Values estimated by a neural network (not calculations)

Calculations on a-In-Zr-Hf-O (cation ratio In:Zr:Hf = 59:21:20) with ML-r2SCAN meta-GGA (remark: a learned potential made the glass) yield a zero-frequency dielectric constant of 19. Calculations on the Se<sub>P</sub> defect in Au<sub>3</sub>SnP<sub>7</sub> (P2<sub>1</sub>/m) (in the growth that favours it most) with ML-r2SCAN with HSE06 band edges (remark: further charges may be stable) yield an energy of defect formation with the Fermi level at the gap centre of 1.4 eV. With ML-r2SCAN+rVV10, we obtain for Sr4LaBiTe4 (I4/m) an enthalpy of formation of -1.9 eV/atom. With ML-r2SCAN+rVV10, we obtain for a-In-Nb-Ge-Si-O (cation ratio In:Nb:Ge:Si = 59:17:17:7) (remark: a learned potential made the glass) a dens. of 5.8 g/cm3. With ML-r2SCAN meta-GGA, we obtain for Cu<sub>2</sub>MgSiTeSe<sub>3</sub> (Cm) (at 300 K) a k<sub>L</sub> (no isotope scattering) of 4 W m⁻¹ K⁻¹. Calculations on CaZn15Ni16O48 (P1) with ML-r2SCAN+U yield a modulus of elasticity in shear of 56 GPa. With ML-r2SCAN with HSE06 band edges, we obtain for the C<sub>N</sub> defect in silicon nitride (Si<sub>3</sub>N<sub>4</sub>) (Fd-3m) (in the growth that favours it most) (remark: further charges may be stable) an energy of defect formation with the Fermi level at the gap centre of 2.4 eV. Calculations on amorphous Se98Ta2 oxynitride with 25% N with ML-r2SCAN meta-GGA (remark: a learned potential made the glass) yield an estimated bandgap energy with band tails included of 2.3 eV. With ML-HSE06 + spin-orbit coupling, we obtain for the In<sub>0.3125</sub>Al<sub>0.6875</sub>Sb/In<sub>0.625</sub>Ga<sub>0.375</sub>As<sub>0.5</sub>P<sub>0.5</sub> heterojunction (substrate: In<sub>0.3125</sub>Al<sub>0.6875</sub>Sb(001)) (remark: this method failed a lab check) a valence band offset E<sub>v</sub>(In<sub>0.3125</sub>Al<sub>0.6875</sub>Sb) − E<sub>v</sub>(In<sub>0.625</sub>Ga<sub>0.375</sub>As<sub>0.5</sub>P<sub>0.5</sub>) of 0.1 eV. With ML-r2SCAN with HSE06 band edges, we obtain for Sc vacancy in Sc2O3 (Fddd) (in the growth that favours it most) (remark: further charges may be stable) an energy of defect formation with the Fermi level at the gap centre of 2.1 eV. Calculations on the interchange of one Al atom and one Fe atom in Fe<sub>2</sub>AlGe (Fm-3m) (charge: 0) with ML-r2SCAN meta-GGA yield a formation energy of a close antisite pair of 1.1 eV. With ML-r2SCAN+rVV10, we obtain for N<sub>7</sub>H<sub>9</sub>FO<sub>2</sub> (C2/c) a hole mass of 11 m_e. Calculations on GaAl<sub>7</sub>O<sub>12</sub> (R-3) with ML-r2SCAN meta-GGA yield an average linear thermal expansion coefficient at 300 K of 6 10⁻⁶/K. Calculations on Ca<sub>2</sub>N on a β-Ga<sub>2</sub>O<sub>3</sub> (-201) substrate with ML-r2SCAN with HSE06 band edges (remark: this method failed a lab check) yield a Schottky barrier to the conduction band of -0.3 eV. With ML-r2SCAN+rVV10, we obtain for InSbTe3 (P21/m) a K<sub>0</sub> of 28 GPa. With ML-HSE06 hybrid DFT, we obtain for a (001)-oriented surface of strontium aluminum fluoride (SrAlF<sub>5</sub>) (Immm) (from the bulk band edges) an ionization potential (IP) of 10.2 eV. With ML-r2SCAN meta-GGA, we obtain for the (10-2) surface of PdZr7Ge16O48 (P2) a surface energy of 1.1 J/m2. Calculations on Au<sub>3</sub>Zn on an InAs (110) substrate with ML-r2SCAN meta-GGA yield an interfacial energy of 0.5 J/m2. With ML-r2SCAN+rVV10 with HSE06 band edges, we obtain for the Sb<sub>2</sub>Se<sub>3</sub> (101)/cubic ZrO<sub>2</sub> (111) heterojunction a valence band offset E<sub>v</sub>(Sb<sub>2</sub>Se<sub>3</sub>) − E<sub>v</sub>(ZrO<sub>2</sub>) of 2.1 eV. Calculations on ZrVSi on a SiGe (001) substrate with ML-r2SCAN with HSE06 band edges (remark: this method failed a lab check) yield a Schottky barrier to the conduction band of 0.5 eV. Calculations on the Cu<sub>2</sub>BeGeSe<sub>4</sub> (001) surface (I-42m) with an ML model of the study of adsorption in HSE06 (starting from r2SCAN's structures) yield a ΔE<sub>ads</sub>(H<sub>2</sub>O) at the HSE06 level of -0.5 eV. Calculations on P-3m1 TiS2(0001) on P4/nmm BaZrN2(001) with ML-r2SCAN+rVV10 (remark: this method failed a lab check) yield an interfacial work of separation of 0.9 J/m2. Calculations on P42/mnm RuO2(100) on Cmce KO(110) with ML-r2SCAN+rVV10 (remark: this method failed a lab check) yield an interfacial work of separation of 1.1 J/m2. Calculations on (Dy,Li)O<sub>x</sub>-inserted amorphous SiO<sub>2</sub>/HfO<sub>2</sub> (inserted cations: 50% Dy, 50% Li) with ML-r2SCAN meta-GGA (remark: a learned potential made the glass; this method failed a lab check; the HfO2 is largely crystalline) yield a ΔV<sub>th</sub> of -0.68 V. Calculations on MgHf<sub>2</sub>N<sub>2</sub> (P-3m1) with ML-r2SCAN, from the Fermi surface yield an average plasma frequency of 3.7 eV. With an ML model of the study of a defect (r2SCAN, against HSE06's band edges), we obtain for the H<sub>i</sub> defect in tricalcium silicate (Ca<sub>3</sub>SiO<sub>5</sub>) (P6<sub>3</sub>mc) (remark: further charges may be stable) a defect formation energy for a midgap Fermi level, minimized over the allowed atomic chemical potentials of 0.8 eV. Calculations on the Sr<sub>0.5</sub>Pb<sub>0.5</sub>SnO<sub>3</sub>/Ba<sub>0.5</sub>Ca<sub>0.5</sub>ZrO<sub>3</sub> heterojunction (substrate: Sr<sub>0.5</sub>Pb<sub>0.5</sub>HfO<sub>3</sub>(001)) with an ML model of a dielectric-dependent hybrid + spin-orbit coupling (remark: this method failed a lab check) yield a valence band offset E<sub>v</sub>(Sr<sub>0.5</sub>Pb<sub>0.5</sub>SnO<sub>3</sub>) − E<sub>v</sub>(Ba<sub>0.5</sub>Ca<sub>0.5</sub>ZrO<sub>3</sub>) of 0.9 eV. With ML-r2SCAN meta-GGA, we obtain for Tl dissolved in Cu at 900 K a Gibbs free energy of grain boundary segregation of -0.7 eV. Calculations on Mg on Cd's site in Cd2GeSiP4 (I-4) with ML-HSE06 hybrid DFT (remark: further charges may be stable) yield an E(0/1+) - E<sub>VBM</sub> of 0.0 eV. With ML-r2SCAN with HSE06's shift, we obtain for amorphous As76Si15Mg5W4 oxide (remark: a learned potential made the glass; this method failed a lab check) an estimated Tauc-plot optical bandgap of 4.5 eV. With ML-r2SCAN+rVV10, we obtain for monolayer ZrSe2 on Ir(100) an ideal work of separation (unrelaxed) of 1.8 J/m2. With ML-HSE06 + spin-orbit coupling, we obtain for the In<sub>0.1875</sub>Al<sub>0.75</sub>Ga<sub>0.0625</sub>As/AlSb heterojunction (substrate: InP(001)) (remark: this method failed a lab check) a valence band offset E<sub>v</sub>(In<sub>0.1875</sub>Al<sub>0.75</sub>Ga<sub>0.0625</sub>As) − E<sub>v</sub>(AlSb) of -0.8 eV.